Estimates, from a fitted model

Columns: ML-estimated average atomic volume [Å³/atom]; ML-estimated energy of formation [eV/atom]; ML-estimated bulk modulus [GPa]; ML-estimated highest Raman-active frequency [cm⁻¹]
Ir3Sn5 = 20.3 -0.34 139 184
Rh₀.₀₈Sn₀.₉₂H₈C₅ONCl₃ = 13.23 -0.37 10.7 3400
Tm8In3 = 27.3 -0.40 57 158
KLa₃OsO₆ = 15.58 -2.91 112 658
Hf₂Ag₅F₁₃ = 13.95 -2.58 57 533
NaLiO = 11.00 -1.74 62 465
TmRh₂Pb₂ = 20.8 -0.52 104 221
AgSn0.99Pb0.01SBr [Pmma] = 25.7 -0.50 27.5 282